Estimated by a model fitted to DFT

Formula & Functional & Remark & Work of separation [J/m^2] \\
\hline
film of cubic TiRu(100) on tetragonal HfH2(101) & estimated r2SCAN+rVV10 & - & 3.62 \\
film of hexagonal Ti5Si3(10-10) on cubic LiZn(110) & estimated r2SCAN+rVV10 & - & 2.7 \\
Pnma IrGe(011) on R-3m NaHF2(11-20) & estimated r2SCAN+rVV10 & this method failed a lab check: work of separation & 0.63 \\
film of hexagonal VB2(10-12) on cubic Au(100) & estimated r2SCAN+rVV10 & - & 3.32 \\
film of tetragonal V3B2(201) on tetragonal ZnSnAs2(110) & estimated r2SCAN+rVV10 & this method failed a lab check: work of separation & 2.46 \\
film of hexagonal VB2(10-12) on tetragonal NbP(001) & estimated r2SCAN+rVV10 & - & 4.23 \\
P-3m1 ZrTe2(0001) on Pnma PbBr2(100) & estimated r2SCAN+rVV10 & this method failed a lab check: work of separation & 0.15 \\
film of hexagonal V2GaC(0001) on hexagonal TaS2(0001) & estimated r2SCAN+rVV10 & - & 3.26 \\
film of hexagonal Ho(0001) on rhombohedral PdCoO2(0001) & estimated r2SCAN+rVV10 & - & 5.9 \\
film of cubic YZn(100) on cubic Y2Ti2O7(100) & estimated r2SCAN+rVV10 & this method failed a lab check: work of separation & 2.07 \\
film of cubic Au(111) on tetragonal Ta2Ni(101) & estimated r2SCAN+rVV10 & - & 4.01 \\
film of orthorhombic CaAg(010) on tetragonal AgAlSe2(101) & estimated r2SCAN+rVV10 & this method failed a lab check: work of separation & 1.32 \\
film of tetragonal Ti5Si4(101) on cubic YN(100) & estimated r2SCAN+rVV10 & this method failed a lab check: work of separation & 1.51 \\
film of orthorhombic YGe3(010) on orthorhombic Sr2SnS4(010) & estimated r2SCAN+rVV10 & this method failed a lab check: work of separation & 1.36 \\
Os(0001)/SrMoO4(112) stack & estimated r2SCAN+rVV10 & this method failed a lab check: a work of adhesion's change between two substrates & 0.9 \\
Fm-3m ZrN(100) on Fd-3m ZnAl2S4(100) & estimated r2SCAN+rVV10 & this method failed a lab check: work of separation & 1.32 \\